Q: What does ML-optB86b-vdW give for Nb3S2 in I4/mmm?
A: The ρ is 6.54 g cm⁻³.

Q: What does ML-r2SCAN meta-GGA give for Ga2Tl2SnO8 in C2, no. 5?
A: The ρ is 7.69 g cm⁻³.

Task: estimate the ML-r2SCAN meta-GGA result for Ga3SbSi in C2, no. 5.
Answer: ρ 5.07 g cm⁻³

Task: estimate the ML-r²SCAN+U+rVV10 result for VOCl3 in C2/m, no. 12.
Answer: ρ 2.51 g cm⁻³

Task: estimate the ML-r²SCAN+rVV10 result for Fr4Cs6S2O3 in P42/mnm, no. 136.
Answer: ρ 5.24 g cm⁻³

Q: What does ML-r2SCAN meta-GGA give for ZnHf2O5 in Cc, no. 9?
A: The ρ is 8.45 g cm⁻³.

Task: estimate the ML-r2SCAN meta-GGA result for ScCuAu in Imma.
Answer: ρ 10.1 g cm⁻³

Task: estimate the ML-r2SCAN meta-GGA result for Ti8Cu3Al in P4/mmm.
Answer: ρ 5.35 g cm⁻³

Q: What does ML-r²SCAN+rVV10 give for C14H4N2O8Pb2 in C2/c?
A: The ρ is 3.56 g cm⁻³.

Task: estimate the ML-r²SCAN+rVV10 result for Ta17H17C14N14 in P21/c.
Answer: ρ 8.95 g cm⁻³

Q: What does ML-r²SCAN+U+rVV10 give for Sr2VCl6 in C2/m?
A: The ρ is 3.08 g cm⁻³.

Task: estimate the ML-r²SCAN+rVV10 result for C4H10Sb in P-1, no. 2.
Answer: ρ 2.05 g cm⁻³